Approximate values from a learned model for known or invented materials.

ML-r²SCAN+rVV10 with HSE06 band edges run on YS3 [P21/m], F on S's site, in the growth that favours it most (remark: further charges may be stable) finished: formation energy E_f of the defect with charge 0 for a Fermi level at the top of the valence band = 2.00 eV